ML-r²SCAN+rVV10 shifted to the HSE06 gap predicts that Li2Mg3GeAs4 [#21] has a refractive index at long wavelengths of 2.92.
ML-r²SCAN+rVV10 shifted to the HSE06 gap predicts that Sr2ZrSe4 [#139] has a refractive index at long wavelengths of 2.74.
ML-r²SCAN+rVV10 shifted to the HSE06 gap gives SrSnSe2 [#166] a refractive index at long wavelengths of 2.95.
ML-r²SCAN shifted to the HSE06 gap predicts that Cs2MnBe2H8 [#213] has a refractive index at long wavelengths of 1.72.
ML-r²SCAN shifted to the HSE06 gap predicts that Bi2Mo3O10(TeO3)2 [C2/c] has a refractive index at long wavelengths of 2.30.
ML-r²SCAN shifted to the HSE06 gap gives AgFeCr4Se4S4 [#164] a refractive index at long wavelengths of 3.53.
ML-r²SCAN+rVV10 shifted to the HSE06 gap gives Cu2At3Cl [#12] a refractive index at long wavelengths of 3.08.
ML-r²SCAN shifted to the HSE06 gap predicts that Li2Sc13Ti3V2N21 [#4] has a refractive index at long wavelengths of 3.02.
ML-r²SCAN shifted to the HSE06 gap+SOC predicts that TlAl(BO3)2 [C2] has a refractive index at long wavelengths of 1.82.
ML-r²SCAN shifted to the HSE06 gap gives CsLi2Tl2ScF8 [P-3m1] a refractive index at long wavelengths of 1.65.
ML-r²SCAN+rVV10 shifted to the HSE06 gap predicts that Ba8Pt3Pb4S9 [#147] has a refractive index at long wavelengths of 2.83.
ML-r²SCAN+rVV10 shifted to the HSE06 gap predicts that SrGa6Te10 [#5] has a refractive index at long wavelengths of 2.92.
ML-r²SCAN shifted to the HSE06 gap gives Gd2MoO5 [#8] a refractive index at long wavelengths of 2.31.
ML-r²SCAN+rVV10 shifted to the HSE06 gap gives Bi2SnSe4 [Fd-3m] a refractive index at long wavelengths of 3.83.
ML-r²SCAN+U+rVV10 shifted to the HSE06 gap predicts that KMgCrBr6 [P312] has a refractive index at long wavelengths of 1.85.
ML-r²SCAN shifted to the HSE06 gap gives Ca2Mg2P4Se7O7 [#227] a refractive index at long wavelengths of 2.07.
ML-r²SCAN+rVV10 shifted to the HSE06 gap predicts that Ca3HgSe4 [#215] has a refractive index at long wavelengths of 2.18.
ML-r²SCAN+U+rVV10 shifted to the HSE06 gap gives Tl2TiCl5 [#107] a refractive index at long wavelengths of 1.96.
ML-r²SCAN+rVV10 shifted to the HSE06 gap predicts that LaSe2 [#71] has a refractive index at long wavelengths of 2.79.
ML-r²SCAN shifted to the HSE06 gap predicts that Ba3Ta2Ag2C3O6F15 [#44] has a refractive index at long wavelengths of 1.61.
ML-r²SCAN shifted to the HSE06 gap gives LiAg2AlBr6 [Fm-3m] a refractive index at long wavelengths of 2.00.
ML-r²SCAN+rVV10 shifted to the HSE06 gap gives MgZnTeS [#160] a refractive index at long wavelengths of 2.36.
ML-r²SCAN+rVV10 shifted to the HSE06 gap predicts that C2H6FCuSe [P21/c] has a refractive index at long wavelengths of 1.78.
ML-r²SCAN+rVV10 shifted to the HSE06 gap gives Y2TiTe4 [#12] a refractive index at long wavelengths of 3.22.